Machine-learning estimates, not calculations

compound  space group  system  theory  migration barrier [eV]
HfSiO₄ (hafnium(IV) silicate)  I4₁/amd, no. 141  vacancy-assisted diffusion of substitutional Te on O sites, zircon-type, q = +2  ML-predicted DFT (r2SCAN)  3.42
CdTe (cadmium(II) telluride)  -  Coᵢ diffusion, q = 0  estimated DFT (r2SCAN)  0.39
TiO₂ (titanium(IV) oxide)  I4₁/amd, no. 141  Feᵢ diffusion, anatase, q = +4  ML-predicted DFT (r2SCAN)  1
InGaZnO₄ (indium gallium zinc oxide)  P2/m, no. 10  Alᵢ diffusion, ordered crystalline, q = +1  estimated DFT (r2SCAN)  1.17
GeO₂ (germanium(IV) oxide)  P4₂/mnm, no. 136  interstitial vanadium diffusion, rutile, q = +1  estimated DFT (r2SCAN)  1.04
La₂O₃ (lanthanum sesquioxide)  P3̄m1, no. 164  Scᵢ diffusion, hexagonal, q = +3  ML-hybrid DFT (HSE06)  1.32
Al₂O₃ (aluminum(III) oxide)  C2/m, no. 12  Ruᵢ diffusion, θ-phase, q = +3  surrogate DFT (r2SCAN)  1.39
SiO₂ (silicon(IV) oxide)  P3₂21, no. 154  Brᵢ diffusion, α-quartz, q = -1  ML-predicted hybrid DFT (HSE06)  0.25
BeO  P63mc  Cu migration by the interstitial mechanism, wurtzite, charge +2  estimated DFT (r2SCAN)  0.84
SiC (carborundum)  P6₃mc, no. 186  vacancy-assisted diffusion of substitutional In on C sites, 4H, q = 0  estimated DFT (r2SCAN)  5.74
SnO₂ (tin(IV) oxide)  P4₂/mnm, no. 136  vacancy-assisted diffusion of substitutional Mn on Sn sites, rutile, q = -3  surrogate hybrid DFT (HSE06)  3.15
ZnTe (zinc telluride)  -  vacancy-assisted diffusion of substitutional O on Te sites, q = +2  estimated DFT (r2SCAN)  1.68
Ge (germanium)  -  vacancy-assisted diffusion of substitutional Se on Ge sites, q = +2  ML-predicted DFT (r2SCAN)  1.5
YOF (yttrium oxide fluoride)  R3̄m, no. 166  vacancy-assisted diffusion of substitutional Mn on Y sites, rhombohedral, q = -3  surrogate DFT (r2SCAN)  2.98